Approximate values from a learned model (not calculations):

We ran ML-r2SCAN on a neutral O vacancy in Ga2Si2O7 [P21/c] (at the O-rich extreme) and found that its E_form is 4.83 eV.
When a neutral Ni vacancy in BaNi2Si [Pnma] (at the Ni-rich extreme) is calculated with ML-r2SCAN, the E_form is 0.88 eV.
We ran ML-r2SCAN on a neutral Pt vacancy in YPtAl11 [C2/m] (Pt-rich) and found that its E_form is 3.49 eV.
We ran ML-r²SCAN+rVV10 on a neutral Co vacancy in CoS (cobalt(II) sulfide) [P63/mmc] (at the Co-rich extreme) and found that its E_form is 0.52 eV.
When a neutral Pt vacancy in Ni3IrPt2 [P3m1] (Pt-rich) is calculated with ML-r2SCAN, the E_form is 1.55 eV.
We ran ML-r2SCAN on a neutral Se vacancy in Pd2USe4 [I41/a] (at the Se-rich extreme) and found that its E_form is 2.39 eV.
When a neutral N vacancy in Co6MnN3 [P63] (at the N-rich extreme) is calculated with ML-r2SCAN, the E_form is 0.24 eV.
When a neutral Co vacancy in Ti2Co2Au [P4/mbm] (at the Co-rich extreme) is calculated with ML-r2SCAN, the E_form is 1.15 eV.
When a neutral Zn vacancy in ZnS (zinc sulphide) [F-43m] (at the Zn-rich extreme) is calculated with ML-r2SCAN, the E_form is 4.70 eV.
We ran ML-r2SCAN on a neutral Ru vacancy in La3RuSn [Pm] (at the Ru-rich extreme) and found that its E_form is 1.06 eV.
We ran ML-r2SCAN on a neutral O vacancy in MgZr(BO3)2 [R-3] (at the O-rich extreme) and found that its E_form is 6.90 eV.
We ran ML-r2SCAN on a neutral As vacancy in MnAs [P4/mmm] (As-rich) and found that its E_form is 1.21 eV.
We ran ML-r2SCAN on a neutral P vacancy in KP (potassium monophosphide) [P212121] (at the P-rich extreme) and found that its E_form is 1.79 eV.
We ran ML-r2SCAN on a neutral Ge vacancy in BaRu2Ge2 [I4/mmm] (at the Ge-rich extreme) and found that its E_form is 4.03 eV.
We ran ML-r²SCAN+rVV10 on a neutral Se vacancy in Sn2Bi2Se5 [P-3m1] (at the Se-rich extreme) and found that its E_form is 1.83 eV.
When a neutral Nb vacancy in NbNiIn [Pnma] (at the Nb-rich extreme) is calculated with ML-r2SCAN, the E_form is 2.03 eV.
We ran ML-r2SCAN on a neutral Cd vacancy in Cd3TeS2 [C2] (at the Cd-rich extreme) and found that its E_form is 3.12 eV.
We ran ML-r2SCAN on a neutral Mo vacancy in SrMoO4 (strontium molybdate) [I41/a] (at the Mo-rich extreme) and found that its E_form is 12.80 eV.
We ran ML-HSE06 on a neutral O vacancy in RbNbTeO6 [P2/c] (at the O-rich extreme) and found that its E_form is 1.99 eV.
When a neutral Ga vacancy in Ga2SbP [I-42d] (at the Ga-rich extreme) is calculated with ML-r²SCAN+rVV10, the E_form is 3.10 eV.
When a neutral Te vacancy in Zr2Te [P4/nmm] (at the Te-rich extreme) is calculated with ML-r²SCAN+rVV10, the E_form is 3.80 eV.
We ran ML-r²SCAN+U on a neutral O vacancy in Li5Ni2Sc5O12 [C2] (O-rich) and found that its E_form is 6.37 eV.
When a neutral Sc vacancy in Sc6Pt2Zn [Immm] (at the Sc-rich extreme) is calculated with ML-r2SCAN, the E_form is 1.81 eV.
When a neutral Cs vacancy in CsHf6Zr3N12 [C2/m] (at the Cs-rich extreme) is calculated with ML-r2SCAN, the E_form is 1.83 eV.